Estimates, from a fitted model

Columns: ML-estimated modulus of compression [GPa]; ML-estimated formation enthalpy [eV/atom]; ML-estimated characteristic Debye temperature [kelvin]; ML-estimated mean atomic volume [Å³/atom]
Sr2Co0.5Ni0.5Se3O9 is 48 -1.79 316 15.1
Sn0.95Pt0.05O2 is 210 -1.92 536 11.8
N3GeC2 is 54 0.29 486 13.1
Ba1.9Zn0.1LaCu3O6.85 is 110 -2.09 383 13.7
LaCr4FeS9 is 80 -1.11 365 18.2
AlC is 180 -0.17 849 10.8
VPt3Si is 230 -0.58 275 14.5
Co4V2O9 is 130 -1.84 477 11.0